crystal & space group & theory & ideal solar cell efficiency for a 0.5 μm thick absorber with direct absorption only [%] \\
\hline
Ca$_{4}$PtO$_{6}$ & R$\bar{3}$c, no. 167 & ML-r²SCAN shifted to the HSE06 gap & 0.0 \\